At the ML-r²SCAN level, AlRu6Si5 (No. 71) shows a shear modulus of 125 GPa.
According to ML-r²SCAN+U, CrFr2F5 (No. 123) has a shear modulus of 14.4 GPa.
At the ML-r²SCAN level, Pd6Ag30Ni18Y4Sr5 (No. 187) shows a shear modulus of 37.4 GPa.
According to ML-r²SCAN+rVV10, As3H6C3S3N2 (No. 14) has a shear modulus of 7.3 GPa.